Approximate values from a learned model for known or invented materials (not simulated directly)

ML-RPBE run on ZrMnBaO6 in P312, no. 149, (0001) face finished: RPBE ΔE_ads(*C) = 3.4 eV
ML-DFT-r2SCAN run on Au6Pd17Ti3Mg2 in P4/mmm, no. 123, (001) face finished: ΔE_OOH* (r2SCAN) = 4.2 eV
ML-DFT-r2SCAN run on Ag4NiLa5 in P4/mmm, no. 123, (104) face finished: DFT-r2SCAN adsorption energy of atomic hydrogen = -0.8 eV
an ML model of the study of adsorption in HSE06+D4 (starting from r²SCAN's structures) run on ThPtTe in P4/nmm, no. 129, (101) face finished: chlorine adsorption energy E_ads at the HSE06-D4 level = -2.2 eV
ML-BEEF-vdW, on RPBE's structures run on Cs2PtC2H in Imm2, no. 44, (010) face finished: OH adsorption energy (BEEF-vdW) = -0.3 eV
ML-RPBE run on OsPt30Ge9 in Cm, no. 8, (211) face finished: RPBE ΔE_ads(*N) = -0.1 eV
an ML model of the study of adsorption in HSE06 (starting from r²SCAN's structures) run on Bi3Li3Y2 in Pmmm, no. 47, (112) face finished: oxygen adsorption energy calculated with the HSE06 hybrid functional = -1.2 eV
ML-RPBE run on GeSe2 in Fdd2, no. 43, (111) face finished: RPBE ΔE_ads(*H) = 0.2 eV
ML-RPBE run on La8Ge5As in Pca2_1, no. 29, (110) face finished: RPBE ΔE_ads(*O) = -3.0 eV
ML-DFT-r2SCAN run on BeSiBiP in Cc, no. 9, (100) face finished: DFT-r2SCAN adsorption energy of atomic oxygen = -1.4 eV
ML-RPBE run on Ni3ZnN4 in Cmmm, no. 65, (201) face finished: RPBE ΔE_ads(*H) = -0.4 eV
ML-RPBE run on Nb5Ge4 in I4/m, (001) surface finished: energy of adsorption of OH (GGA-RPBE) = -0.9 eV